Estimates from a network trained on simulations for materials that may not exist:

amorphous Nd0.8Ba0.2N1.5 on monolayer MoS2 was studied in ML-r2SCAN with hybrid band edges (remark: a learned potential made the glass; this method failed a lab check; 4f levels left out), where its electron barrier equals 1.49 eV.